These calculated values have been blurred a little, so none is exact

4H-SiC, +3 state of La atom at an interstitial site by approximate HSE06 → kinetic barrier to long-range diffusion (within the (0 0 1) plane) 2.69 eV
Al2O3 (space group C2/m), Sn migration by the interstitial mechanism, θ-phase, charge 0 by approximate HSE06 → energy barrier for diffusion (excluding formation) (along [0 1 0]) 0.45 eV